Machine-learning estimates, not calculations

Calculations on cubic Cu3Au (110)/orthorhombic Ba2ZnBi2 (010) with ML-predicted r²SCAN+rVV10 (remark: this method failed a lab check: work of separation) yield a work of separation W_sep of 1.37 J m⁻².

Calculations on Pm-3m Ca3PN(110) on Pm-3m CsHgF3(110) with ML-predicted r²SCAN+rVV10 yield a work of separation W_sep of 2.18 J m⁻².

Calculations on cubic NiO (100)/tetragonal MgGeP2 (001) with ML-predicted r²SCAN+rVV10 yield a work of separation W_sep of 0.73 J m⁻².

Calculations on I4/mmm TaNi2(001) on F-43m SiC(100) with ML-predicted r²SCAN+rVV10 (remark: this method failed a lab check: work of separation) yield a work of separation W_sep of 6.72 J m⁻².

With ML-predicted r²SCAN+rVV10, we obtain for tetragonal NbRu (110)/cubic Au (100) a work of separation W_sep of 3.63 J m⁻².

With ML-predicted r²SCAN+rVV10, we obtain for cubic LaCd (100)/rhombohedral KYS2 (10-14) (remark: this method failed a lab check: work of separation) a work of separation W_sep of 0.86 J m⁻².

Calculations on F-43m BeSe(111)A on P42/mmc PtS(100) with ML-predicted r²SCAN+rVV10 yield a work of separation W_sep of 1.45 J m⁻².

Calculations on cubic AuZn (100)/trigonal Hf2N2S (0001) with ML-predicted r²SCAN+rVV10 (remark: this method failed a lab check: work of separation) yield a work of separation W_sep of 1.61 J m⁻².

Calculations on rhombohedral Bi (0001)/cubic AgBr (110) with ML-predicted r²SCAN+rVV10 (remark: this method failed a lab check: work of separation) yield a work of separation W_sep of 0.5 J m⁻².

Calculations on cubic Co2MnGe (100)/tetragonal SrO2 (001) with ML-predicted r²SCAN+rVV10 (remark: this method failed a lab check: work of separation) yield a work of separation W_sep of 2.62 J m⁻².

Calculations on hexagonal VB2 (10-11)/tetragonal RuO2 (100) with ML-predicted r²SCAN+rVV10 yield a work of separation W_sep of 2.66 J m⁻².

Calculations on paratellurite-structured TeO2 (101) covered by Ta (110) with ML-predicted r²SCAN+rVV10 (remark: this method failed a lab check: a work of adhesion's change between two substrates) yield a work of separation W_sep of 3.65 J m⁻².